Predictions of a model fitted to DFT for real and hypothetical materials (not calculations):

When amorphous Ni45Mg22Ta20Te13 oxide is calculated with ML-r²SCAN+rVV10 (remark: a learned potential made the glass), the density (d) is 6.00 g/cm^3. We ran ML-r²SCAN+rVV10 on amorphous In48Si30W22 oxide (remark: a learned potential made the glass) and found that its density (d) is 5.47 g/cm^3. When a-B42Fe54P4 is calculated with ML-r²SCAN (remark: a learned potential made the glass), the density (d) is 6.65 g/cm^3. When a-SiO2-Al2O3-MgO (17 mol% Al2O3 and 14 mol% MgO, balance SiO2) is calculated with ML-r²SCAN+rVV10 (remark: a learned potential made the glass), the density (d) is 2.53 g/cm^3. When a-B2O3-Al2O3-MgO (19.8 mol% MgO and 12.6 mol% Al2O3, balance B2O3) is calculated with ML-r²SCAN+rVV10 (remark: a learned potential made the glass), the density (d) is 2.14 g/cm^3. When a-Ge22Se37Te41 is calculated with ML-r²SCAN+rVV10 (remark: a learned potential made the glass), the density (d) is 4.85 g/cm^3. When a-La0.55Si0.37Hf0.08OxNy (N/(N+O) = 0.34) is calculated with ML-r²SCAN+rVV10 (remark: a learned potential made the glass), the density (d) is 5.59 g/cm^3. When Al8B9Ni76Ta7 metallic glass is calculated with ML-r²SCAN (remark: a learned potential made the glass), the density (d) is 9.24 g/cm^3. When amorphous Fe62B38 is calculated with ML-r²SCAN (remark: a learned potential made the glass), the density (d) is 6.98 g/cm^3. When amorphous Co54Fe34P12 is calculated with ML-r²SCAN (remark: a learned potential made the glass), the density (d) is 7.98 g/cm^3. We ran ML-r²SCAN+rVV10 on amorphous Ge45Sb7S48 (remark: a learned potential made the glass) and found that its density (d) is 3.84 g/cm^3. When amorphous Ta48Ge28Si24 oxide is calculated with ML-r²SCAN+rVV10 (remark: a learned potential made the glass), the density (d) is 5.27 g/cm^3. We ran ML-r²SCAN+rVV10 on a-Ga8Te77Ti15 (remark: a learned potential made the glass) and found that its density (d) is 5.38 g/cm^3. When a-TiO2-ZnO-HfO2-SiO2 (33 mol% ZnO, 25 mol% HfO2 and 7 mol% SiO2, balance TiO2) is calculated with ML-r²SCAN+rVV10 (remark: a learned potential made the glass), the density (d) is 5.95 g/cm^3. We ran ML-r²SCAN+rVV10 on a-Al2O3-SnO2-In2O3 (40.9 mol% Al2O3 and 5.1 mol% In2O3, balance SnO2) (remark: a learned potential made the glass) and found that its density (d) is 5.01 g/cm^3. We ran ML-r²SCAN on B31W3Zr66 metallic glass (remark: a learned potential made the glass) and found that its density (d) is 6.52 g/cm^3.